Machine-learning estimates, not calculations

At the surrogate r²SCAN+rVV10 level, the TaIr3(110) (Pm-3m)/Ti2N(110) (P42/mnm) interface shows a separation work of 5.65 J m⁻².

According to surrogate r²SCAN+rVV10, Sr(001) on TaC(110) (rock salt structure) (remark: this method has passed no lab check, and failed one on pairs that react) has an ideal work of separation (W_sep) of 2.68 J m⁻².